1. tetragonal CaNdIn2Ga3Pt3 (P4/nmm): ML-r²SCAN permittivity at 633 nm (ε1) -7